Rough figures, taken from calculations and perturbed at random

compound; case; method; remark; trap depth E_c − E_t (5+/+) [eV]
beta-gallium(III) oxide; carbon-chlorine pair (C_O–Cl_O); approximate hybrid DFT (HSE06); "C_O–Cl_O(+5) may not be converged; the host may rearrange around C_O–Cl_O(+5)"; 2.25